{"compound": "Ga6Ag", "space_group": "P4/mmm, tetragonal", "method": "ML-DFT (r2SCAN)", "unscreened plasma energy of free electrons [eV]": 8.62}
{"compound": "NbMn2Co5", "space_group": "I4/mmm", "method": "ML-DFT (r2SCAN)", "unscreened plasma energy of free electrons [eV]": 2.84}
{"compound": "MnFePdV", "space_group": "P4/mmm, tetragonal", "method": "ML-DFT (r2SCAN)", "unscreened plasma energy of free electrons [eV]": 4.70}
{"compound": "NiAlGa2", "space_group": "R-3m, rhombohedral", "method": "ML-DFT (r2SCAN)", "unscreened plasma energy of free electrons [eV]": 6.12}
{"compound": "La3Al5", "space_group": "Cmcm, orthorhombic", "method": "ML-DFT (r2SCAN)", "unscreened plasma energy of free electrons [eV]": 2.23}
{"compound": "Mg5Zn4", "space_group": "C2/m, monoclinic", "method": "ML-DFT (r2SCAN)", "unscreened plasma energy of free electrons [eV]": 6.70}
{"compound": "SrY3", "space_group": "P-6m2, hexagonal", "method": "ML-DFT (r2SCAN)", "unscreened plasma energy of free electrons [eV]": 1.84}
{"compound": "CaHfTiGa", "space_group": "F-43m, cubic", "method": "ML-DFT (r2SCAN)", "unscreened plasma energy of free electrons [eV]": 2.84}